Surrogate-model predictions for known or invented materials:

crystal, symmetry, system, method, remark, result
ErAu2In, Fm-3m, (110) slab, ML-DFT (r2SCAN), -, work function Φ 3.99 eV
Ge5Si11, P1, Al_Ge center, ML-r2SCAN with HSE06 band edges, further charges may be stable, (+/0) defect level above the top of the valence band 0.01 eV
MgMnGa4Se8, P-4, -, ML-r2SCAN+rVV10, -, modulus of rigidity (G) 21.9 GPa
Ti10Sn2C9, P-3m1, -, "ML-r2SCAN, quasi-harmonic to first order", -, average linear CTE at 300 K (r2SCAN) 7.1 ppm/°C
CH8BeF4NaNO, P21/c, -, ML-r2SCAN+rVV10, -, effective mass of holes 21.0 m0
MgZn2Se3, Cc, Al_Zn center, ML-hybrid DFT (HSE06), further charges may be stable, (+/0) defect level above the top of the valence band 2.80 eV
Ca3RhBi2, R-3m, -, ML-r2SCAN+rVV10, -, bulk elastic modulus 47.2 GPa
MgZnSn2As4, I-4, Sn vacancy, ML-r2SCAN with HSE06 band edges, further charges may be stable, (+/0) defect level above the top of the valence band 0.21 eV
Zr8Rh3Ag, P4/mmm, (112) slab, ML-DFT (r2SCAN), -, surface energy per unit area 1.83 J/m²
Cd(0001)–monolayer GaTe interface, -, -, ML-r2SCAN+rVV10, -, unrelaxed work of separation W_sep 0.35 J/m²
GaAs/In0.3125Al0.1875Ga0.5P on GaAs0.4375P0.5625(001), -, -, ML-HSE06 + spin-orbit coupling, this method failed a lab check, valence band step from In0.3125Al0.1875Ga0.5P to GaAs 0.67 eV
CaNb9C6Se6, P-31m, -, ML-DFT (r2SCAN), -, estimated bandgap energy 0.00 eV
NaLiMnTe2, P3m1, "Li_Mn center, in the growth that favours it most", ML-r2SCAN with HSE06 band edges, further charges may be stable, defect formation energy E^f for a mid-gap Fermi level -0.18 eV
hexagonal V2AlC(0001)/antiperovskite Sr3BiN(110) stack, -, -, ML-r2SCAN+rVV10 with HSE06 band edges, this method failed a lab check, electron barrier height 0.70 eV
FrNa2Cu3P2, R-3m, -, ML-r2SCAN+rVV10, -, effective mass of holes 0.52 m0
In(001)–monolayer PdSe2 interface, -, -, ML-r2SCAN+rVV10 with HSE06 band edges, this method failed a lab check, electron barrier height 0.65 eV
Na5TaO5, C2/c, "neutral V_Na center, Na-rich", ML-r2SCAN+U, -, defect formation energy 3.47 eV
barium hexafluoroplumbate(IV), R-3, Cl_F center, ML-r2SCAN with HSE06 band edges, further charges may be stable, (+/0) defect level above the top of the valence band 2.10 eV
"Zn0.3125Cd0.6875Se/In0.625Ga0.375As heterojunction, coherently strained to (110)-oriented GaSb", -, -, ML-HSE06 + spin-orbit coupling, this method failed a lab check, valence band step from In0.625Ga0.375As to Zn0.3125Cd0.6875Se -0.88 eV
Ti4B2N3, P-4m2, -, ML-DFT (r2SCAN), -, average linear thermal expansion coefficient at 300 K 6.3 ppm/°C
Cmcm CrB(111) on Pnma SrZnO2(001), -, -, ML-r2SCAN+rVV10, this method failed a lab check, work of separation 1.82 J/m²
amorphous Te26S74, -, -, ML-r2SCAN+rVV10, a learned potential made the glass, E-modulus 13.0 GPa
"Al2O3-Na2O glass (28 mol% Na2O, balance Al2O3)", -, -, ML-DFT (r2SCAN), a learned potential made the glass, total dielectric constant (electronic + ionic) 7.6
LiBiTi2O6, Pmc21, (010) surface, ML-r2SCAN+rVV10, -, E_vac − E_VBM 6.72 eV